Surrogate-model predictions for possibly hypothetical materials:

Compound & Space group & Functional & Result \\
\hline
C13H8AgF3P2O3S2 & P-1 & ML-r²SCAN+rVV10 & electron effective mass 5.4 mₑ \\
Sc2Pt6P & C2/m & ML-r²SCAN & bulk resistivity at room temperature 31.5 μΩ-cm \\